Estimated by a model fitted to DFT

ML-estimated r2SCAN+rVV10 run on hexagonal CdSe(0001)B/MoSe2(0001) junction finished: work of separation = 0.32 J/m²
ML-estimated r2SCAN+rVV10 run on P42/mnm CoGa3(100) on F-43m CdTe(110) (remark: this method failed a lab check: work of separation) finished: work of separation = 0.93 J/m²
ML-estimated r2SCAN+rVV10 run on Bi(0001)/RuO2(101) junction finished: work of separation = 0.67 J/m²
ML-estimated r2SCAN+rVV10 run on CoAl(110) on N-ended Ti3AlN(001) (antiperovskite structure) (remark: this method has passed no lab check, and failed one on pairs that react) finished: work of separation = 3.16 J/m²
ML-estimated r2SCAN+rVV10 run on ZnTe(100)/SiC(100) [F-43m] junction finished: work of separation = 2.73 J/m²
ML-estimated r2SCAN+rVV10 run on Fd-3m Lu2Sn2O7(110) on Pnma Sr3SiO(100) finished: work of separation = 1.8 J/m²
ML-estimated r2SCAN+rVV10 run on Im-3m W(110) on C2/c V2Se9(110) (remark: this method failed a lab check: work of separation) finished: work of separation = 2.97 J/m²
ML-estimated r2SCAN+rVV10 run on hexagonal La(0001)/CoAl(110) junction finished: work of separation = 2.87 J/m²